These calculated values have been blurred a little, so none is exact.

Here the metastable ε(0/+1) − E$_{v}$ for the complex formed by O-site C and Hf-site Si in hafnium oxide (Pca2$_{1}$) is given by approximate r2SCAN as 3.30 eV.
As for the complex formed by O-site N and Hf-site Sr in HZO (Pc, long-range-ordered alloy), the metastable ε(-2/-1) − E$_{v}$ with approximate HSE06 comes out at about 2.48 eV.
Approximate r2SCAN metastable ε(0/+1) − E$_{v}$ for the complex formed by C-site P and interstitial O in 4H-silicon carbide (remark: P_C–O_i(+1) is lower with its parts further apart): 2.3 eV.
Approximate r2SCAN puts the metastable ε(0/+1) − E$_{v}$ for the complex formed by O-site N and a vacancy on the O sublattice in β-gallium oxide at 2.99 eV.
With the approximate r2SCAN functional, the metastable ε(-1/0) − E$_{v}$ for the complex formed by Ti-site Mg and interstitial H in anatase titanium dioxide works out to about 0.50 eV.
System: Hf on Ga's site next to S on O's site in beta-Ga2O3 (C2/m); functional: approximate HSE06; metastable ε(+2/+3) − E$_{v}$: about 1.47 eV.
For interstitial H in zinc-blende indium phosphide, approximate HSE06 gives the metastable ε(-1/0) − E$_{v}$ as about 1.26 eV.
Density functional theory with approximate HSE06 puts the metastable ε(-1/0) − E$_{v}$ for the complex formed by Si-site Ga and interstitial Cu in α-quartz silica at about 6.6 eV.
Approximate HSE06 predicts the metastable ε(0/+1) − E$_{v}$ for the complex formed by O-site S and Hf-site Sr in m-hafnium oxide to be about 1.72 eV.
Note on interstitial O in 4H-silicon carbide (P6$_{3}$mc): metastable ε(-2/-1) − E$_{v}$ with approximate r2SCAN is about 1.02 eV.
The approximate r2SCAN result for the metastable ε(+1/+2) − E$_{v}$ of Al on Zn's site next to Cl on Te's site in ZnTe (F-43m) (remark: Al_Zn–Cl_Te can rearrange into a lower defect) is about 1.74 eV.
Estimated metastable ε(0/+1) − E$_{v}$ for N on C's site next to interstitial O in 4H-SiC (P63mc) (approximate r2SCAN): about 2.95 eV.
If approximate r2SCAN is used for Ba on Hf's site next to S on O's site in monoclinic HfO2 (P21/c), the resulting metastable ε(0/+1) − E$_{v}$ is 0.86 eV.
